Neural-network predictions for materials that may not exist (not first-principles results):

| crystal | symmetry | functional | result |
|---|---|---|---|
| Ho₃HfO₆ (holmium hafnium oxide) | No. 11 | ML-r2SCAN meta-GGA | ⟨ε2^inter⟩ (800–2500 nm) 3 |
| Pb₂ClBrF₂ | No. 99 | ML-r²SCAN shifted to the HSE06 gap+SOC | refractive index in the long-wavelength limit 2.2 |